- SrCo2SbN (Cmcm): ML-r²SCAN DOS at the Fermi level 0.252 per eV per atom
- La2Zr2SbTe (I422): ML-r²SCAN hyperbolic window width 0.000 eV
- CaNi2Zn9 (P-6m2): ML-r²SCAN density 6.90 g/cm³
- Ti5Al6Bi (Immm): ML-r²SCAN lowest plasmon energy ħω_pl 16.3 eV
- Hf3Sn2S8 (Pbam): ML-r2SCAN+rVV10 energy distance from the lowest conduction band to the next 0.00 eV
- AuZn2InSe4 (P1): ML-r²SCAN αe 0.299
- Mg5Zn2Sn (I4/mcm): ML-r²SCAN imaginary part of the dielectric constant at a wavelength of 633 nm 22.1
- SrTa2NiPtF18 (P312): ML-r2SCAN+U shifted to the HSE06 gap n(E ⊥ c) at 589 nm 1.55